Values estimated by a neural network for known or invented materials

When Ag$_2$PdSb (No. 11) is calculated with ML-DFT (r2SCAN), the mean imaginary part of the interband dielectric function from 800 to 2500 nm is 34.6.